These calculated values have been blurred a little, so none is exact

compound  space group  case  method  remark  result
HfO2  Pca21  Al on Hf's site next to Ta on Hf's site  approximate hybrid DFT (HSE06)  some electrons of Al_Hf–Ta_Hf(-8) may be the host's own; Al_Hf–Ta_Hf(-8) may not be converged; some electrons of Ta_Hf(-5) may be the host's own; Ta_Hf(-5) may not be converged  complex binding energy for Fermi energy at the conduction band edge (positive means attraction) 0.06 eV
monoclinic ZrO2  -  vacancy–magnesium defect pair (V_O–Mg_Zr)  approximate hybrid DFT (HSE06)  -  complex binding energy for Mg_Zr^{-2} + V_O^{+1} → (Mg_Zr–V_O)^{-1} (positive means attraction) 1.3 eV